ML-HSE06 hybrid DFT gives the (010) facet of YF3 (yttrium(III) fluoride) (space group Pmmn, No. 59) (from the bulk band edges) an E_vac − E_VBM of 10.47 eV.
ML-HSE06 hybrid DFT predicts that the (010) surface of Ac2Ga3SeO5 (space group I222) (from the bulk band edges) has an E_vac − E_VBM of 4.79 eV.
ML-HSE06 hybrid DFT gives the (010) facet of K2CdSnTeSeS2 (space group Cc, No. 9) (from the bulk band edges) an E_vac − E_VBM of 5.00 eV.
ML-HSE06 hybrid DFT predicts that the (010) facet of SrLuAgSe3 (space group Cmcm, No. 63) (from the bulk band edges) has an E_vac − E_VBM of 3.55 eV.